Rough figures, taken from calculations and perturbed at random

At the approximate DFT-HSE06 level, the (Ba(Hf)–Ta(Hf)) defect complex in monoclinic HfO₂ (P2₁/c, No. 14) (remark: the host may rearrange around Ba_Hf–Ta_Hf(+2); a lower state of Ba_Hf–Ta_Hf(+2) may be missing; the host may rearrange around Ba_Hf(+1); a lower state of Ba_Hf(+1) may be missing) shows a complex binding energy for (Ba(Hf)–Ta(Hf))²⁺ formed from Ba(Hf)⁺ + Ta(Hf)⁺ (energy released on pairing) of -0.13 eV.